Cu8Ag12Te5Se10 (I4/mmm) by ML-r²SCAN => sunlight absorbed by an opaque piece 53 %
Na2HgBi4Pb (P-3m1) by ML-r²SCAN => sunlight absorbed by an opaque piece 37 %
CaMg2Al6Pt3 (P63mc) by ML-r²SCAN => sunlight absorbed by an opaque piece 38 %
MnVCuBSe4S (P-6m2) by ML-r²SCAN => sunlight absorbed by an opaque piece 64 %
YHfPt (P4/nmm) by ML-r²SCAN => sunlight absorbed by an opaque piece 52 %
Mn7Ga5 (R32) by ML-r²SCAN => sunlight absorbed by an opaque piece 43 %
MgZnAl2 (I4/mmm) by ML-r²SCAN => sunlight absorbed by an opaque piece 13 %
ZnAgNi3 (C2/m) by ML-r²SCAN => sunlight absorbed by an opaque piece 33 %